Neural-network predictions for possibly hypothetical materials.

ML-r²SCAN+rVV10 shifted to the HSE06 gap gives In6IrI10 (P4_2/mnm) a refractive index at 589 nm of 2.89.

ML-r²SCAN+rVV10 shifted to the HSE06 gap predicts that CuP15 (P-1) has a refractive index at 589 nm of 3.89.

ML-r²SCAN+rVV10 shifted to the HSE06 gap predicts that KPaSe2S (P4/mmm) has a refractive index at 589 nm of 3.07.

an ML model of an independent-particle absorption spectrum (r²SCAN, shifted to HSE06's gap) gives Ba2Mg3H10 (C2/m) a refractive index at 589 nm of 2.03.

ML-r²SCAN+rVV10 shifted to the HSE06 gap predicts that PBr3 (Pnma) has a refractive index at 589 nm of 2.10.

ML-r²SCAN+rVV10 shifted to the HSE06 gap gives Ba6N2S3 (R-3c) a refractive index at 589 nm of 2.52.

ML-r²SCAN+rVV10 shifted to the HSE06 gap gives KAuCl4 (C2/c) a refractive index at 589 nm of 2.01.

ML-r²SCAN shifted to the HSE06 gap gives HoCrO4F (P21/c) a refractive index at 589 nm of 2.11.

ML-r²SCAN shifted to the HSE06 gap gives CsGeBi (C222_1) a refractive index at 589 nm of 4.05.

ML-r²SCAN shifted to the HSE06 gap + spin-orbit coupling gives Cs2TlF5 (C2/m) a refractive index at 589 nm of 1.57.

ML-r²SCAN+rVV10 shifted to the HSE06 gap predicts that FLuBr6 (R-3) has a refractive index at 589 nm of 2.34.

ML-r²SCAN shifted to the HSE06 gap gives Ti2Pt2InSb (I-42d) a refractive index at 589 nm of 5.92.

ML-r²SCAN+rVV10 shifted to the HSE06 gap predicts that PbLu2Se4 (Pnma) has a refractive index at 589 nm of 3.11.

ML-r²SCAN+rVV10 shifted to the HSE06 gap predicts that Ba2SbI (R-3m) has a refractive index at 589 nm of 2.94.

ML-r²SCAN shifted to the HSE06 gap predicts that LiHfF5 (P2_1/c) has a refractive index at 589 nm of 1.51.

ML-r²SCAN+rVV10 shifted to the HSE06 gap predicts that ordered Ra2MgTe0.75S2.25 (Cmc2_1) has a refractive index at 589 nm of 2.32.

ML-r²SCAN+rVV10 shifted to the HSE06 gap gives Ca2InGaSe5 (Cmc2_1) a refractive index at 589 nm of 2.93.

ML-r²SCAN shifted to the HSE06 gap predicts that SrEuMnH6 (F-43m) has a refractive index at 589 nm of 2.49.

ML-r²SCAN shifted to the HSE06 gap gives NaMgGaF6 (P-31c) a refractive index at 589 nm of 1.38.

ML-r²SCAN+rVV10 shifted to the HSE06 gap predicts that Sr4Sb3 (Pbam) has a refractive index at 589 nm of 3.64.

ML-r²SCAN+rVV10 shifted to the HSE06 gap gives C2H4F2O6Ge2S2 (C2/c) a refractive index at 589 nm of 1.70.

ML-r²SCAN+rVV10 shifted to the HSE06 gap predicts that Ge16H17ClN2O3 (P-1) has a refractive index at 589 nm of 2.58.

ML-r²SCAN+U shifted to the HSE06 gap predicts that ludwigite-type Ni2AlO2(BO3) has a refractive index at 589 nm of 1.88.

ML-r²SCAN shifted to the HSE06 gap predicts that Ga7P10 (Fdd2) has a refractive index at 589 nm of 3.66.